SnV2O4 [Fd-3m, cubic] was studied in ML-r2SCAN+U (remark: without LO-TO splitting), where its highest Γ-point phonon frequency equals 627 cm-1. Within ML-r²SCAN, BaZn2P2 [P-3m1, trigonal] (remark: without LO-TO splitting) is found to have a highest Γ-point phonon frequency of 278 cm-1.